Calculated results with some random noise added

crystal; space group; system; functional; remark; result
crystalline InGaZnO4, with Ga and Zn ordered in rows; -; zinc in place of one gallium atom next to the gallium vacancy; approximate HSE06; "the host may rearrange around Zn_Ga–v_Ga(0); the host may rearrange around v_Ga(0); v_Ga can rearrange into a lower defect"; binding energy of the neutral pair 0.73 eV
β-Si3N4; -; Ti on Si's site next to a vacancy of Si; approximate HSE06; "Ti_Si–v_Si(0) can rearrange into a lower defect; the host may rearrange around Ti_Si–v_Si(0); Ti_Si–v_Si can rearrange into a lower defect; v_Si can rearrange into a lower defect"; defect-pair binding energy for Ti_Si(0) + v_Si(0) → Ti_Si–v_Si(0) 0.54 eV
HfZrO4; Pc; first-neighbour pair formed by La substituting for Hf and one Al atom in place of a host Zr atom, an ordered alloy; approximate HSE06; "the host may rearrange around Al_Zr–La_Hf(+2); the host may rearrange around Al_Zr–La_Hf(+1)"; (+2/+1) level measured from the valence band maximum 0.17 eV
CaF2; -; diffusing La interstitials carrying total charge +3, fluorite-type; approximate r2SCAN; -; diffusion barrier (in all three dimensions) 3.82 eV
3C-SiC; -; Bi_Si bound to a nearest-neighbour Si vacancy with charge -1, unpaired electrons: 2; approximate r2SCAN; "The final single points moved r2SCAN's barrier by +0.19 eV, so it depends on the k-points, or on which electronic state a run finds; At the lowest form or the saddle a carrier is only weakly bound, and spreads over much of the supercell; In HSE06 the form with 0 unpaired electrons is 0.09 eV lower, and its own barrier is 4.93 eV"; diffusion barrier (in all three dimensions) 4.14 eV
bulk 2H-MoS2; -; H_i carrying total charge -1; approximate r2SCAN; -; migration enthalpy (within the (0 0 1) plane) 0.12 eV
rutile SnO2; -; vacant O site with Zn on the Sn sublattice as its nearest neighbour; approximate HSE06; -; ε(+2/+1) above the valence band maximum 0.3 eV
cuprite Cu2O; -; empty Cu lattice site adjacent to Zn on the Cu sublattice; approximate HSE06; -; binding energy (positive if they attract) (Zn_Cu(+1) + v_Cu(-1) → Zn_Cu–v_Cu(0)) 1.51 eV
bixbyite In2O3; -; Al on In's site next to Ge on In's site; approximate HSE06; -; binding energy with pair and constituents neutral -0.36 eV
C; Fd-3m; Mg on the C site; approximate HSE06; -; transition level above valence band (+1/0) 1.46 eV
α-quartz SiO2; P3221; nearest-neighbour pair of interstitial O and Sn at a site normally held by Si; approximate HSE06; -; binding energy (positive if they attract) (Sn_Si(0) + O_i(-2) → Sn_Si–O_i(-2)) 1.1 eV
m-HfO2; -; single Y atom replacing Hf with one La atom in place of a host Hf atom as its nearest neighbour; approximate HSE06; the host may rearrange around La_Hf–Y_Hf(0); 0/-2 thermodynamic level (from VBM) 1 eV
MgO; Fm-3m; vanadium migration by the interstitial mechanism, rock-salt, charge +2, unpaired electrons: 3; approximate r2SCAN meta-GGA; In r2SCAN a form with the displaced host atom further from the guest, or the host further rearranged, lies up to 0.2 eV below the lowest compact form; 3D migration barrier 0.85 eV
Si; Fd-3m; +1 state of interstitially diffusing Ta, diamond-cubic, unpaired electrons: 2; approximate r2SCAN; -; energy barrier for diffusion (excluding formation) (in all three dimensions) 2.07 eV
cubic BN; -; interstitial H next to the V_N defect; approximate HSE06; "v_N–H_i can rearrange into a lower defect; v_N can rearrange into a lower defect"; binding energy associated with v_N(+1) + H_i(-1) → v_N–H_i(0) 4.37 eV
wurtzite GaN; -; Cd_Ga-V_N complex; approximate HSE06; -; transition level above valence band (+2/0) 0.33 eV
rutile GeO2; P42/mnm; substitutional Sb on the Ge site adjacent to the Ge vacancy; approximate HSE06; v_Ge can rearrange into a lower defect; binding energy (attraction positive) for Sb_Ge(+1) + v_Ge(-3) → Sb_Ge–v_Ge(-2) 1.43 eV
α-Al2O3; -; Hf_Al-Y_Al pair; approximate HSE06; -; ε(0/-1) − E_V 7.23 eV
zinc-blende SiGe; F-43m; vacancy left by a missing Si atom directly beside an interstitial F atom, an ordered alloy; approximate HSE06; "v_Si–F_i(0) can rearrange into a lower defect; F_i can rearrange into a lower defect"; binding energy (positive if they attract) (between neutral defects) 2.5 eV
AlN; -; Sc_Al–V_Al complex, q = -3, wurtzite; approximate HSE06; -; rate-limiting migration barrier (within the (0 0 1) plane) 2.69 eV
bulk 2H-WS2; -; S monovacancy and a single C atom replacing S side by side; approximate HSE06; -; E_B (neutral) 1.17 eV
β-Ga2O3; -; Li_Ga-Si_Ga complex; approximate HSE06; -; binding energy (positive if they attract) (between neutral defects) 2.99 eV
zinc-blende GaP; F-43m; Zn on Ga's site next to a vacancy of P; approximate HSE06; v_P can rearrange into a lower defect; binding energy (positive if they attract) (Zn_Ga(-1) + v_P(+3) → Zn_Ga–v_P(+2)) 1.49 eV
Si2N2O; Cmc21; N_O-H_i complex; approximate HSE06; -; ε(0/-2) referenced to the valence band edge 5.27 eV
zinc-blende AlAs; -; Be substituting for Al as a nearest neighbour of Be occupying one Al site; approximate HSE06; -; complex binding energy for total charge 0 0.56 eV
GaAs; F-43m; Ni interstitial in the +1 charge state, zinc-blende, unpaired electrons: 1; approximate r2SCAN; -; migration barrier (in all three dimensions) 0.28 eV
ZnSe; -; +1 state of Cl on Se moving with a neighbouring V_Se, zinc-blende; approximate HSE06; -; rate-limiting migration barrier (in all three dimensions) 2.24 eV
Sc2O3; Ia-3; B_Sc–V_Sc complex, q = -3, bixbyite; approximate r2SCAN; -; hopping barrier for long-range diffusion (in all three dimensions) 2.6 eV
zinc-blende BAs; -; Si on B's site next to a vacancy of B; approximate HSE06; -; 0/-1 charge-state transition energy above the VBM 0.98 eV
rhombohedral perovskite LaAlO3; -; first-neighbour pair formed by an empty O lattice site and one N atom in place of a host O atom; approximate HSE06; -; binding energy of the +2 complex -0.01 eV
baddeleyite (ZrO2); -; F_O-Nb_Zr complex; approximate HSE06; -; binding energy (positive if they attract) (F_O(+1) + Nb_Zr(+1) → F_O–Nb_Zr(+2)) -0.36 eV
germanium; -; complex of P replacing a Ge atom and a V_Ge vacancy; approximate HSE06; -; charge-conserving binding energy for P_Ge(+1) + v_Ge(-1) → P_Ge–v_Ge(0) 0.43 eV